Neural-network predictions for known or invented materials (not first-principles results):

ML-r²SCAN gives Cs2SnBr6 (Fm-3m) a G-modulus of 6.3 GPa.

ML-r2SCAN+rVV10 gives BiGe5Te4 (I4/mmm) a G-modulus of 28.5 GPa.

ML-r²SCAN gives FeCo6Ge4 (C2/m) a G-modulus of 69 GPa.

ML-r2SCAN+U gives BaMn(PO4)ClF (P21/c) a G-modulus of 30.3 GPa.

ML-r2SCAN+rVV10 predicts that TiPt2O4 (C2/m) has a G-modulus of 69 GPa.

ML-r2SCAN+rVV10 gives HgCd3Ga4As4S4 (Pm) a G-modulus of 27.4 GPa.

ML-r²SCAN gives Ge2RhZn3 (P63/mmc) a G-modulus of 39.1 GPa.

ML-r²SCAN gives Ca4Y2GeTe5 (P2/c) a G-modulus of 29.1 GPa.

ML-r2SCAN+U gives In2WO4 (P-3m1) a G-modulus of 10.0 GPa.

ML-r²SCAN predicts that Cu5Nb4 (P21/m) has a G-modulus of 48.6 GPa.

ML-r²SCAN gives Li31GdPO8Cl15 (P4mm) a G-modulus of 28.2 GPa.

ML-r²SCAN gives Hf2Ir5AlB2 (P4/mbm) a G-modulus of 135 GPa.

ML-r²SCAN gives Co4Pt4Al (I4/mmm) a G-modulus of 83 GPa.

ML-r²SCAN gives Rh4Ge3As (Pm) a G-modulus of 79 GPa.

ML-r²SCAN predicts that Y6Co2Sn (Immm) has a G-modulus of 31.7 GPa.

ML-r2SCAN+rVV10 gives Mg6AsPN2 (Imm2) a G-modulus of 60 GPa.

ML-r²SCAN predicts that Sc2ZnGa3 (Fmmm) has a G-modulus of 67 GPa.

ML-r²SCAN gives Si3Se4 (C2/m) a G-modulus of 20.5 GPa.

ML-r²SCAN predicts that Y2TiS5 (Cmmm) has a G-modulus of 36.5 GPa.

ML-r²SCAN gives BaAgBiF6 (P-31c) a G-modulus of 10.9 GPa.

ML-r²SCAN predicts that LaMgGe (Pnma) has a G-modulus of 37.9 GPa.

ML-r²SCAN gives Zr5Ga15Mo4Au16 (P4/mmm) a G-modulus of 41.7 GPa.

ML-r²SCAN predicts that Si3(C2O7)2 (P21/c) has a G-modulus of 24.1 GPa.

ML-r2SCAN+rVV10 predicts that Nb3Sn14Sb7As21S4 (C2/m) has a G-modulus of 28.2 GPa.

ML-r2SCAN+U+rVV10 predicts that Zr8Mn4Te2OF34 (C2/m) has a G-modulus of 34.2 GPa.

ML-r²SCAN predicts that Sr2Pd2As (C2/m) has a G-modulus of 22.8 GPa.

ML-r2SCAN+rVV10 gives CrTeO6 (C2/m) a G-modulus of 44.8 GPa.

ML-r2SCAN+D4 gives Hf3Pt2AlTe6 (P-31m) a G-modulus of 23.4 GPa.

ML-r2SCAN+rVV10 gives La6SbBr8 (R-3) a G-modulus of 13.4 GPa.

ML-r²SCAN gives Cu4OCl6 (P21) a G-modulus of 12.1 GPa.

ML-r2SCAN+rVV10 predicts that Lu2RuO5 (C2/m) has a G-modulus of 68 GPa.

ML-r²SCAN predicts that Cr7Fe2CuTe16 (P-42m) has a G-modulus of 15.4 GPa.